Learned estimates of DFT results for known or invented materials (not calculations):

ZnRhCo₂ (Fm3̄m) | ML-r²SCAN | imaginary part of the interband dielectric function at 2 eV 24